At the ML-r²SCAN+U+rVV10 shifted to the HSE06 gap level, triclinic TiBaCl3 [P1] shows a birefringence at long wavelengths of 0.109.
At the ML-r²SCAN shifted to the HSE06 gap level, trigonal NpNaFrF6 [P-31c] shows a birefringence at long wavelengths of 0.0098.
According to ML-r²SCAN+rVV10 shifted to the HSE06 gap, monoclinic Cd3Nb9I3O17 [C2] has a birefringence at long wavelengths of 0.37.
According to ML-r²SCAN shifted to the HSE06 gap, orthorhombic Bi4Nb2YLaO14 [Imma] has a birefringence at long wavelengths of 0.042.